Output of a DFT surrogate for known or invented materials (not first-principles results)

[ML-r²SCAN] MgPdTeO6 (Pc): electronic polarizability = 14.6 Å³ per formula unit
[ML-HSE] K2NbO3F (I4mm): electronic polarizability = 10.8 Å³ per formula unit
[ML-HSE] cubic ZnRh₂Se₄ (Fd-3m): electronic polarizability = 27.1 Å³ per formula unit
[ML-HSE] monoclinic Ba₄TeSeS₂ (P2/m): electronic polarizability = 38.0 Å³ per formula unit
[ML-r²SCAN] triclinic CaAuF₅ (P-1): electronic polarizability = 8.4 Å³ per formula unit
[ML-r2SCAN and r2SCAN+rVV10] rhombohedral NaZn₄P₃ (R-3m): electronic polarizability = 25.5 Å³ per formula unit
[ML-r2SCAN and r2SCAN+rVV10] tetragonal MgBeSn₂P₄ (I-4): electronic polarizability = 31.3 Å³ per formula unit
[ML-r²SCAN] rhombohedral ZnCd₃Se₄ (R3m): electronic polarizability = 34.0 Å³ per formula unit
[ML-r²SCAN] tetragonal RbZn₂GaS₄ (I-42m): electronic polarizability = 24.3 Å³ per formula unit
[ML-HSE] orthorhombic Co₂AlO₄ (Imma): electronic polarizability = 8.5 Å³ per formula unit
[ML-r2SCAN+U and HSE06] triclinic SrLa₂CrO₆ (P-1): electronic polarizability = 17.7 Å³ per formula unit
[ML-r²SCAN] Ba2LaSbO6 (R-3): electronic polarizability = 19.3 Å³ per formula unit
[ML-HSE] As3O4 (I41/amd): electronic polarizability = 14.0 Å³ per formula unit
[ML-r2SCAN and PBEsol+U] monoclinic MgCu₄Si₃Ge₂Te₁₃ (C2): electronic polarizability = 85 Å³ per formula unit
[ML-HSE] spinel ZnY₂Se₄: electronic polarizability = 28.4 Å³ per formula unit
[ML-r2SCAN and r2SCAN+rVV10] rhombohedral TiZr₃Se₈ (R-3m): electronic polarizability = 53.7 Å³ per formula unit
[ML-r2SCAN and r2SCAN+rVV10] cubic Pd₃As₂S₈ (Fd-3m): electronic polarizability = 52.1 Å³ per formula unit
[ML-HSE] ZnThAs2O6 (P21): electronic polarizability = 16.8 Å³ per formula unit
[ML-HSE] SrGaAsO (P63mc): electronic polarizability = 12.9 Å³ per formula unit
[ML-HSE] monoclinic H(PO₄)F (C2/c): electronic polarizability = 5.85 Å³ per formula unit
[ML-r2SCAN+U and PBEsol+U] tetragonal Ba₂CrSnO₆ (I4/mmm): electronic polarizability = 19.6 Å³ per formula unit
[ML-HSE] tetragonal Cr₂GeO₄ (I4₁/amd): electronic polarizability = 10.2 Å³ per formula unit
[ML-r²SCAN] monoclinic Fr₂CsOF (P2₁/m): electronic polarizability = 16.1 Å³ per formula unit
[ML-r2SCAN and r2SCAN+rVV10] tetragonal TmOBr (P4/nmm): electronic polarizability = 6.8 Å³ per formula unit